Output of a DFT surrogate for materials that may not exist (not simulated directly).

Task: estimate the ML-r2SCAN result for Ca2Ni3IrGe4 (space group P4mm).
Answer: imaginary part of the dielectric constant due to interband transitions at 1 eV 39.4

Task: estimate the ML-r2SCAN shifted to the HSE06 gap result for AgBiO4 (space group I-4).
Answer: refractive index at 589 nm 3.55

Q: What does ML-PBEsol give for CaHf2TeH5 (space group C2/m)?
A: The density of states at the Fermi level is 0.229 per eV per atom.

Q: What does ML-HSE06 give for In4C4PH12IF12 (space group Cm)?
A: The predicted band gap with SOC is 2.72 eV.

Q: What does ML-r2SCAN give for In5Si2 (space group P-3m1)?
A: The spectral reflectance R(λ) at 550 nm is 74.7 %.

Task: estimate the ML-r2SCAN+U shifted to the HSE06 gap result for ZnNiSb2O5 (space group P21/c).
Answer: ideal solar conversion efficiency of a 0.5 micron thick PV cell without phonon-assisted absorption 0.6 %

Q: What does ML-r2SCAN+U+rVV10 give for Tl6SrBr8 (space group Fm-3m)?
A: The conduction-band density-of-states effective mass is 0.61 m_0.

Task: estimate the ML-DD-r2SCANH with spin-orbit coupling result for ordered ZnSn0.5Ge0.5Te2 (space group I-4).
Answer: smallest vertical gap relative to the band gap E_g, both from DD-r2SCANH 0.268 eV